{"formula": "orthorhombic CaBr₂·2H₂O", "sg": "#60", "xc": "ML-r2SCAN meta-GGA", "mean linear thermal expansion at 300 K [ppm/K]": 23.1}
{"formula": "monoclinic Ga₁₆GeN₇Ni₃Ta₂₈", "sg": "#11", "xc": "ML-r2SCAN meta-GGA", "formation energy [eV/atom]": -0.60}
{"formula": "orthorhombic SeSiY₂", "sg": "#63", "case": "(010) facet", "xc": "ML-r2SCAN+rVV10", "surface energy [J/m2]": 0.58}
{"formula": "TiC(100) contact to single-layer antimonene", "xc": "ML-r2SCAN+rVV10 with HSE06 band edges", "remark": "this method failed a lab check", "electron barrier [eV]": 0.86}